Machine-learning estimates, not calculations

Crystal & Functional & Separation work [J m⁻²] \\
\hline
P6/mmm YGa2(0001) on P6/mmm ZrB2(10-11) & ML-r²SCAN+rVV10 & 2.6 \\
cubic HoTe(100) on a CsCl-type SmRh(111) substrate & ML-r²SCAN+rVV10 & 2 \\
hexagonal LiPd(10$\bar{1}$1) on a tetragonal TaO$_{2}$(100) substrate & ML-r²SCAN+rVV10 & 2 \\
P21/c Pb2O3(100) on Fm-3m SrF2(110) & ML-r²SCAN+rVV10 & 1 \\